Formula & Space group & Functional & Remark & Result \\
\hline
C$_{5}$H$_{9}$LuN$_{2}$O$_{8}$ & C222$_{1}$ & ML-r2SCAN+U & without LO-TO splitting & highest Γ-point phonon frequency 3502 cm⁻¹ \\
amorphous Sr48As45Sc7 oxide & - & ML-DFT (r2SCAN) & a learned potential made the glass & E$_{form}$ -2.69 eV/atom \\
Ag1 N2 O6 & C2/c & ML-r2SCAN+D4 & - & predicted band-gap energy 0.35 eV \\
CdSe(110) [F$\bar{4}$3m] covered by Pt$_{3}$Ge$_{2}$(001) [Pnma] & - & ML-r2SCAN+rVV10 with HSE06 band edges & this method failed a lab check & electron Schottky barrier 0.14 eV \\